Estimates for ideal, clean interfaces

[ML-predicted r²SCAN+rVV10] Li(100) on YP(100): work of separation = 0.94 J/m²
[ML-predicted r²SCAN+rVV10] Im-3m W(111) on C2/m CuAl(001): work of separation = 4.14 J/m²
[ML-predicted r²SCAN+rVV10] Ca(100) on Au(111): work of separation = 2.77 J/m²
[ML-predicted r²SCAN+rVV10] Ta₂B(101) on MgAu(110): work of separation = 2.76 J/m²
[ML-predicted r²SCAN+rVV10] TiSi₂(010) [Fddd] on Y₂SiO₅(111̄) (remark: this method failed a lab check: work of separation): work of separation = 1.21 J/m²
[ML-predicted r²SCAN+rVV10] P63/mmc Ru(0001) on P21/m TaSe3(001): work of separation = 2.14 J/m²
[ML-predicted r²SCAN+rVV10] Y₃Ge₅(011) on PtGe(011): work of separation = 1.79 J/m²
[ML-predicted r²SCAN+rVV10] cubic ZrO₂(110) on Cs₂P₃(100): work of separation = 0.52 J/m²
[ML-predicted r²SCAN+rVV10] Ta₂C(011̄1) on YH₂(111): work of separation = 2.13 J/m²
[ML-predicted r²SCAN+rVV10] tetragonal HfO₂(001) on CaBr₂(100): work of separation = 0.9 J/m²
[ML-predicted r²SCAN+rVV10] NbP(101) on Hf₅Ge₃(101̄1): work of separation = 3.59 J/m²
[ML-predicted r²SCAN+rVV10] P-3m1 Co2AlSi2(01-11) on Pm-3m SrTl(110): work of separation = 1.88 J/m²
[ML-predicted r²SCAN+rVV10] Hf₅Ge₃(0001) on ScPt(111): work of separation = 4.11 J/m²
[ML-predicted r²SCAN+rVV10] Mg(0001) in contact with B-terminated CuAl2-structured Ta₂B(001) (remark: this method has passed no lab check, and failed one on pairs that react): work of separation = 2.4 J/m²
[ML-predicted r²SCAN+rVV10] P2/c YTaO4(001) on F-43m SiGe(110): work of separation = 1.07 J/m²
[ML-predicted r²SCAN+rVV10] Co₂FeAl(110) on Rh(100): work of separation = 4.89 J/m²
[ML-predicted r²SCAN+rVV10] Zr₂Si(001) on HfH₂(112): work of separation = 2.84 J/m²
[ML-predicted r²SCAN+rVV10] Ti₃AlN(110) on ferroelectric orthorhombic HfO₂(110) (remark: this method failed a lab check: work of separation): work of separation = 2.91 J/m²
[ML-predicted r²SCAN+rVV10] YGe₃(021) on SrCO₃(001) (remark: this method failed a lab check: work of separation): work of separation = 0.42 J/m²
[ML-predicted r²SCAN+rVV10] Be(0001) in contact with molybdenum disilicide-structured MoSi₂(101) (remark: this method has passed no lab check, and failed one on pairs that react): work of separation = 2.91 J/m²
[ML-predicted r²SCAN+rVV10] FeSi₂(201) on ScVO₄(110): work of separation = 1.14 J/m²
[ML-predicted r²SCAN+rVV10] Cu(110) on Ag₃Sn(001): work of separation = 2.27 J/m²
[ML-predicted r²SCAN+rVV10] Ni(001) in contact with Si₃N₄(101̄0) (α-silicon nitride type) (remark: this method failed its lab check): work of separation = 2.72 J/m²
[ML-predicted r²SCAN+rVV10] Pnma Pt2Ge3(001) on Im-3m Na(110): work of separation = 1.4 J/m²
[ML-predicted r²SCAN+rVV10] Zr₂InN(0001) on Bi(0001): work of separation = 1.59 J/m²
[ML-predicted r²SCAN+rVV10] Gd₂BiO₂(001) on TaSi₂(101̄0): work of separation = 2.64 J/m²
[ML-predicted r²SCAN+rVV10] Hf(101̄0) on MnPt(110): work of separation = 4.33 J/m²
[ML-predicted r²SCAN+rVV10] Cu(111) in contact with B-terminated aluminium diboride-structured TiB₂(0001) (remark: this method has passed no lab check, and failed one on pairs that react): work of separation = 4.1 J/m²
[ML-predicted r²SCAN+rVV10] OsSi(100) on MgTa₂O₆(100): work of separation = 1.51 J/m²
[ML-predicted r²SCAN+rVV10] YB₂(112̄0) on δ-NbN(100): work of separation = 2.39 J/m²
[ML-predicted r²SCAN+rVV10] Fm-3m TaN(100) on Imma MgB7(001) (remark: this method failed a lab check: work of separation): work of separation = 2.26 J/m²
[ML-predicted r²SCAN+rVV10] LaCuOS(001) on YNiBi(100): work of separation = 1.71 J/m²